Estimated by a model fitted to DFT

ML-estimated r2SCAN+rVV10 predicts that tetragonal W5Si3 (110) deposited on hexagonal Tc (0001) has a work of separation of 5.18 J/m².
ML-estimated r2SCAN+rVV10 gives cubic LuMg (111) deposited on tetragonal TiAl3 (001) a work of separation of 2.42 J/m².
ML-estimated r2SCAN+rVV10 gives pyrite-type PdSb2 (100) deposited on rhombohedral Bi (01-12) a work of separation of 0.97 J/m².
ML-estimated r2SCAN+rVV10 predicts that tetragonal ZrAl3 (001) deposited on orthorhombic Cr3C2 (001) has a work of separation of 4.23 J/m².
ML-estimated r2SCAN+rVV10 gives orthorhombic FeAl3Si2 (100) deposited on orthorhombic RuB2 (100) a work of separation of 2.98 J/m².
ML-estimated r2SCAN+rVV10 gives tetragonal Sn (100) deposited on ilmenite-type CaSnO3 (01-12) (remark: this method failed a lab check: work of separation) a work of separation of 0.92 J/m².
ML-estimated r2SCAN+rVV10 gives Fm-3m Pd(110) on Pna21 CdP2(100) (remark: this method failed a lab check: work of separation) a work of separation of 2.61 J/m².
ML-estimated r2SCAN+rVV10 gives monoclinic TaSb2 (001) deposited on orthorhombic Na2PtO2 (001) (remark: this method failed a lab check: work of separation) a work of separation of 1.03 J/m².
ML-estimated r2SCAN+rVV10 predicts that cubic NiAl (110) deposited on AlB2-type ThNi2 (10-11) has a work of separation of 2.89 J/m².
ML-estimated r2SCAN+rVV10 predicts that tetragonal V3B2 (201) deposited on orthorhombic Cr3C2 (001) has a work of separation of 5.49 J/m².
ML-estimated r2SCAN+rVV10 predicts that orthorhombic LaOS (110) deposited on trigonal ThCu2P2 (0001) has a work of separation of 0.78 J/m².
ML-estimated r2SCAN+rVV10 predicts that tetragonal TiSb2 (101) deposited on orthorhombic Te2SO7 (010) (remark: this method failed a lab check: work of separation) has a work of separation of 0.46 J/m².
ML-estimated r2SCAN+rVV10 gives Pnma Nb2C(100) on Im-3m Na(100) a work of separation of 1.24 J/m².
ML-estimated r2SCAN+rVV10 gives cubic RbCaF3 (100) deposited on tetragonal AgLaOS (001) a work of separation of 0.64 J/m².
ML-estimated r2SCAN+rVV10 gives tetragonal MnF2 (101) deposited on tetragonal TeO2 (101) a work of separation of 0.58 J/m².
ML-estimated r2SCAN+rVV10 gives the TiC (001) (rock salt structure)–Pd (001) interface (remark: this method has passed no lab check, and failed one on pairs that react) a work of separation of 2.92 J/m².
ML-estimated r2SCAN+rVV10 gives tetragonal Sr2TiO4 (001) deposited on rhombohedral NaLuS2 (10-14) a work of separation of 1.47 J/m².
ML-estimated r2SCAN+rVV10 predicts that monoclinic MoO2 (010) deposited on cubic RuAl (111) has a work of separation of 2.45 J/m².
ML-estimated r2SCAN+rVV10 gives the B-terminated ScB2 (0001) (aluminium diboride structure)–Be (0001) interface (remark: this method has passed no lab check, and failed one on pairs that react) a work of separation of 4.43 J/m².
ML-estimated r2SCAN+rVV10 gives Fm-3m Ca(111) on Pm-3n Mo3Si(111) a work of separation of 2.53 J/m².
ML-estimated r2SCAN+rVV10 predicts that P6/mmm YCo5(0001) on P-3m1 TiTe2(0001) has a work of separation of 1.7 J/m².
ML-estimated r2SCAN+rVV10 gives fcc Pb (110) deposited on cubic LaNi2 (100) a work of separation of 2.05 J/m².
ML-estimated r2SCAN+rVV10 gives cubic NdB6 (111) deposited on P-AuBr (001) (remark: this method failed a lab check: work of separation) a work of separation of 0.42 J/m².
ML-estimated r2SCAN+rVV10 predicts that tetragonal Sr2Nb5O9 (001) deposited on fcc Ag (100) has a work of separation of 1.16 J/m².
ML-estimated r2SCAN+rVV10 predicts that hexagonal LaCu2 (10-11) deposited on rhombohedral NiS (11-20) has a work of separation of 2.65 J/m².
ML-estimated r2SCAN+rVV10 predicts that rhombohedral Ni3S2 (01-12) deposited on cubic LaSn3 (110) has a work of separation of 2.53 J/m².
ML-estimated r2SCAN+rVV10 predicts that fcc Au (110) deposited on cubic SrF2 (111) (remark: this method failed a lab check: work of separation) has a work of separation of 0.49 J/m².
ML-estimated r2SCAN+rVV10 predicts that tetragonal AgLaOS (102) deposited on trigonal CaMg2Bi2 (0001) has a work of separation of 1.07 J/m².
ML-estimated r2SCAN+rVV10 predicts that the Ta2B (101) (CuAl2 structure)–Os (0001) interface (remark: this method has passed no lab check, and failed one on pairs that react) has a work of separation of 5.32 J/m².
ML-estimated r2SCAN+rVV10 gives fcc Pt (111) deposited on trigonal CaI2 (0001) (remark: this method failed a lab check: work of separation) a work of separation of 0.51 J/m².
ML-estimated r2SCAN+rVV10 predicts that tetragonal Mo2B (211) deposited on hexagonal NbN (10-10) has a work of separation of 3.3 J/m².
ML-estimated r2SCAN+rVV10 predicts that orthorhombic Ni2Ge (001) deposited on tetragonal SnO (001) (remark: this method failed a lab check: work of separation) has a work of separation of 1.74 J/m².